Neural-network predictions:

When monoclinic MnIn2I8 (C2/m, no. 12) is calculated with ML-r²SCAN+U+rVV10 (remark: without LO-TO splitting), the highest Γ-point phonon frequency is 199 1/cm. When the arsenic self-interstitial in orthorhombic Ca2MgAs2 (Cmc2_1, no. 36) is calculated with ML-HSE06 (remark: further charges may be stable), the charge-state transition level (+/0) referenced to the VBM is 0.76 eV. When a hydrogen interstitial defect in tetragonal CuInS2 (P-4m2, no. 115) is calculated with ML-r²SCAN with HSE06 band edges (remark: further charges may be stable), the charge-state transition level (+/0) referenced to the VBM is 1.12 eV. When Pm-3m KMgF3(100) on Ia-3 Sc2O3(110) is calculated with ML-r²SCAN+rVV10 with HSE06 band edges, the ΔEv (KMgF3 relative to Sc2O3) is -3.00 eV. We ran ML-r²SCAN+rVV10 on monoclinic K8In2HCl13 (P2_1, no. 4) (calculated at 300 K) and found that its lattice thermal conductivity without isotope scattering is 0.41 W m-1 K-1. We ran ML-r2SCAN on amorphous Ge57Al37Ta6 oxide (remark: a learned potential made the glass) and found that its energy of formation per atom is -2.50 eV per atom. When the (105) surface of Ta3Re2 (I4/mmm) is calculated with ML-PBEsol, the surface energy σ is 3.38 J/m^2. When the Ti (0001)/Sr-terminated SrHfO3 (101) (orthorhombic perovskite type) interface is calculated with ML-r²SCAN+rVV10 with HSE06 band edges, the electron barrier height is 1.23 eV. When the (1 1 0) surface of tetragonal Mg8Zn (I4/mmm, no. 139) is calculated with ML-r²SCAN+rVV10, the work function is 3.82 eV. When the WO3 (001) (P4/nmm)/SiO2 (101) (P4_12_12) interface is calculated with ML-r²SCAN+rVV10 (remark: this method failed a lab check), the work of interfacial separation is 1.71 J/m^2. When silicon substituting for gallium in cubic GaN (F-43m, no. 216) is calculated with ML-r²SCAN with HSE06 band edges (remark: further charges may be stable), the charge-state transition level (+/0) referenced to the VBM is 2.97 eV. When cubic La3TaN4 (Pa-3, no. 205) is calculated with ML-PBEsol, the predicted energy band gap is 0.00 eV.